Properties predicted by machine learning for known or invented materials (not calculations).

| Crystal | Space group | System | Functional | Ionization potential [eV] |
|---|---|---|---|---|
| PbZn3Ga8Sn4N16 | I-4m2 | (100) surface | ML-r2SCAN meta-GGA | 4.98 |
| aluminum phosphide(112̄0) slab | P6₃mc | - | ML-r2SCAN meta-GGA | 6.00 |
| hafnium nitride bromide(010) slab | Pca2₁ | - | ML-r2SCAN meta-GGA | 6.85 |
| RaCdTi2O6 | Fm-3m | (211) surface | ML-r2SCAN meta-GGA | 6.17 |